# Surrogate-model predictions for real and hypothetical materials

amorphous Co64Ni18Ta11Si7 was studied in ML-DFT (r2SCAN) (remark: a learned potential made the glass), where its density equals 10.06 g/cm³.

Within ML-r2SCAN+rVV10, melt-quenched amorphous Al20Si10.5W4.6O64.9 (remark: a learned potential made the glass) is found to have a density of 3.44 g/cm³.

Within ML-r2SCAN+rVV10, amorphous Si52Al39K9 oxide (remark: a learned potential made the glass) is found to have a density of 2.39 g/cm³.

melt-quenched amorphous Pb15.6Si14.1Ca5.5W3.9O60.9 was studied in ML-r2SCAN+rVV10 (remark: a learned potential made the glass), where its density equals 5.72 g/cm³.

Within ML-r2SCAN+rVV10, melt-quenched amorphous Sn25Zn5.6Ge4.6O64.8 (remark: a learned potential made the glass) is found to have a density of 6.21 g/cm³.

amorphous Co84Ge10Fe6 was studied in ML-DFT (r2SCAN) (remark: a learned potential made the glass), where its density equals 8.75 g/cm³.

melt-quenched amorphous Ta23.8Si5.6O70.6 was studied in ML-r2SCAN+rVV10 (remark: a learned potential made the glass), where its density equals 6.49 g/cm³.

melt-quenched amorphous lanthanum-arsenic-selenium (51 at.% La, 23 at.% As and 26 at.% Se) was studied in ML-r2SCAN+rVV10 (remark: a learned potential made the glass), where its density equals 6.04 g/cm³.

Within ML-r2SCAN+rVV10, melt-quenched amorphous Al25.7Pb9.4Hf5.7O59.3 (remark: a learned potential made the glass) is found to have a density of 5.75 g/cm³.

melt-quenched amorphous In31.4Mg6.5Si2.9O59.3 was studied in ML-r2SCAN+rVV10 (remark: a learned potential made the glass), where its density equals 6.15 g/cm³.

Within ML-DFT (r2SCAN), amorphous iron-zirconium-boron (76 at.% Fe, 17 at.% Zr and 7 at.% B) (remark: a learned potential made the glass) is found to have a density of 7.34 g/cm³.

melt-quenched amorphous Zr18.2Ga14.3Ti3.2O64.3 was studied in ML-r2SCAN+rVV10 (remark: a learned potential made the glass), where its density equals 5.22 g/cm³.

Within ML-r2SCAN+rVV10, melt-quenched amorphous Ta21.8W5.9La3.4O51.6N17.2 (remark: a learned potential made the glass) is found to have a density of 7.78 g/cm³.

Within ML-r2SCAN+rVV10, melt-quenched amorphous germanium-arsenic-tellurium-selenium (58 at.% Ge, 13 at.% As, 17 at.% Te and 12 at.% Se) (remark: a learned potential made the glass) is found to have a density of 5.20 g/cm³.

amorphous iron-cobalt-boron (84 at.% Fe, 7 at.% Co and 9 at.% B) was studied in ML-DFT (r2SCAN) (remark: a learned potential made the glass), where its density equals 7.59 g/cm³.

melt-quenched amorphous Si26.7Mg7.7Al3.2Y2.8O38.1N21.4 was studied in ML-r2SCAN+rVV10 (remark: a learned potential made the glass), where its density equals 3.02 g/cm³.